Machine-learning estimates, not calculations

surrogate HSE06 predicts that interstitial C next to interstitial Fe in β-Ga2O3 (C2/m) (remark: shallow levels aren't counted) has a transition level below conduction band (+2/+1) of 1.29 eV. ML-estimated HSE06 gives a substitutional W impurity at the Ga site complexed with a substitutional Ge impurity at the Ga site in cubic gallium monoarsenide (remark: shallow levels aren't counted) a transition level below conduction band (+2/+1) of 0.59 eV. ML-estimated HSE06 predicts that Nb on Ga's site next to interstitial Ga in wurtzite GaN (P63mc) (remark: shallow levels aren't counted) has a transition level below conduction band (+3/+2) of 1.32 eV. ML-HSE06 gives the C self-interstitial complexed with a substitutional vanadium impurity at the C site in 4H-carborundum (P63mc) (remark: shallow levels aren't counted) a transition level below conduction band (0/-1) of 0.95 eV. ML-estimated HSE06 gives C in an interstitial position complexed with a substitutional Sn impurity at the Si site in β-trisilicon tetranitride (remark: shallow levels aren't counted) a transition level below conduction band (0/-1) of 2.35 eV. ML-HSE06 predicts that Na in an interstitial position complexed with a substitutional As impurity at the O site in o-hafnium(IV) oxide (Pca21) (remark: shallow levels aren't counted) has a transition level below conduction band (0/-2) of 0.45 eV. ML-HSE06 predicts that a substitutional Mo impurity at the In site complexed with a substitutional Ca impurity at the In site in bixbyite diindium trioxide (Ia-3) (remark: shallow levels aren't counted) has a transition level below conduction band (+2/+1) of 0.58 eV.